# Properties predicted by machine learning for materials that may not exist (not calculations)

We ran ML-r2SCAN+rVV10 on C12H12CrN4O4 in C2/c and found that its hydrostatic bulk modulus is 12 GPa.
We ran ML-r²SCAN on Ti4N2PSe in P-6m2 and found that its hydrostatic bulk modulus is 189 GPa.
We ran ML-r²SCAN on Ag2Hg3IrF22 in I4/mcm and found that its hydrostatic bulk modulus is 27 GPa.
We ran ML-r²SCAN on Ho42Sc3Ni16Sn7Ir in R-3m and found that its hydrostatic bulk modulus is 67 GPa.
We ran ML-r²SCAN on ScFe2Zn10 in Fmmm and found that its hydrostatic bulk modulus is 101 GPa.
We ran ML-r²SCAN on Ti3VRh12 in P4/mmm and found that its hydrostatic bulk modulus is 263 GPa.
When KPuO2(PdO3) in P63/mmc is calculated with ML-r²SCAN, the hydrostatic bulk modulus is 61 GPa.
We ran ML-r²SCAN on SrHoAu4 in P6/mmm and found that its hydrostatic bulk modulus is 68 GPa.